Estimates for ideal, clean interfaces

At the ML-predicted r²SCAN+rVV10 level, P63/mmc Tc(0001) on P21/m ZrSe3(001) (remark: this method failed a lab check: work of separation) shows an interface separation energy of 1.8 J/m².